Output of a DFT surrogate (not first-principles results):

[ML-r²SCAN] La4Se3 (P-3, #147), (10-11) face: specific surface energy = 0.7 J/m^2
[ML-r²SCAN] MgVAlB6 (R3m), Mg and B on each other's sites, charge: 0: site-exchange energy for two neighboring atoms = 4.4 eV
[ML-r²SCAN] In2MgRh3 (P4/mmm, #123): formation enthalpy = -0.6 eV atom⁻¹
[ML-r2SCAN+rVV10 with HSE06 band edges] Os(0001)/BaO-terminated BaZrO3(001) interface: n-type SBH = 2.4 eV
[ML-r²SCAN] La3CuTe6 (Cmc21) (remark: without LO-TO splitting): highest optical phonon frequency at Γ = 173 cm-1
[ML-r2SCAN with HSE06 band edges] Ti3Au contact to Ge(100) (remark: this method failed a lab check): n-type SBH = 0.4 eV
[ML-HSE06] KCoF3 (P-1): predicted Eg = 4.9 eV
[ML-r²SCAN] V2CH (P-3m1, #164), paired H-on-V and V-on-H antisites, charge: 0: site-exchange energy for two neighboring atoms = 5.7 eV
[ML-HSE06] Al2TeSe2 (I41md): predicted Eg = 3.2 eV
[ML-r²SCAN] ZrSn15S32 (R-3m), (10-11) surface: specific surface energy = 0.4 J/m^2
[ML-r2SCAN+rVV10] Cd(0001)/SrMoO4(001) interface (remark: this method failed a lab check): work of separation W_sep = 0.4 J/m^2
[ML-r²SCAN] Na2CrSi2S6 (P1): conduction-band effective mass = 9 m_e
[ML-r2SCAN+rVV10 with HSE06 band edges] Pa2Se6Sr (P-31m, #162), Se vacancy defect (remark: further charges may be stable): E(1+/0) - E_VBM = 1.8 eV
[ML-HSE06] CdGa2Li2Se5 (Cmc21, #36): predicted Eg = 2.3 eV
[ML-r²SCAN] Ho2Ni19Ge12B4Rh6 (P6/mmm): room-temperature resistivity = 50 μΩ cm
[ML-r2SCAN+rVV10 with HSE06 band edges] Re(0001) on Na2O(111) (antifluorite structure): n-type SBH = 2.6 eV
[ML-r2SCAN+U+rVV10 and HSE06] NiO7SbTc (Pm, #6): ε(0) = 9
[ML-r2SCAN, quasi-harmonic to first order] As3B3Sc10 (P-62m, #189): r2SCAN-calculated average linear thermal expansivity at T = 300 K = 10 ppm/K
[ML-r2SCAN+rVV10] amorphous Zr67Mg33 oxide (remark: a learned potential made the glass): density = 4.9 g/cm3
[ML-r²SCAN] Mg2O5Te (C2/c, #15), calculated at 300 K: lattice thermal conductivity κ_pure of isotopically pure material = 10 W/m-K
[ML-r2SCAN+rVV10] Cl3LiRb2 (Cmcm, #63): bulk modulus K = 20 GPa
[ML-r²SCAN] Zr2NiGe (Pm): bare plasma frequency ωpl = 3.2 eV
[ML-r²SCAN] Hf2MgSn (I4/mmm, #139), Sn_Mg–Mg_Sn double antisite, charge: 0: site-exchange energy for two neighboring atoms = 1.0 eV
[ML-r²SCAN] zinc sulphide (ZnS) (Fm-3m, #225), neutral Zn vacancy defect, Zn-rich conditions: defect formation energy = 2.3 eV
[ML-r2SCAN+D3] Ge50As35S15 glass (remark: a learned potential made the glass): formation energy per atom (ΔEf) = 0.0 eV atom⁻¹
[ML-r2SCAN with HSE06 band edges] Al10B12Ba8O41 (P-1, #2), substitutional N on the O site, under the most favorable growth conditions for the defect (remark: further charges may be stable): defect formation energy at mid-gap = 2.2 eV
[ML-r²SCAN] Na2O11Ta4 (R-3c, #167), (11-23) face: specific surface energy = 1.2 J/m^2
[ML-r²SCAN] MoRa2Se5 (I4mm, #107): ε(0) = 16
[ML-r²SCAN] Au2Mg5Pd7Zn2 (C2/m, #12): direction-averaged coefficient of linear thermal expansion (CLTE) at 300 K = 15 ppm/K
[ML-r²SCAN] F2SeTi (Pmma, #51), (001) face: specific surface energy = 0.1 J/m^2
[ML-HSE06+SOC] AlSb–Ga0.375Al0.625Sb heterointerface, pseudomorphic on GaP(001) (remark: this method failed a lab check): ΔEv (first layer relative to the second layer) = -0.2 eV
[ML-r²SCAN] Ca2Mg(CO3)3 (C2221): electronic dielectric permittivity εel (r2SCAN meta-GGA) = 2.7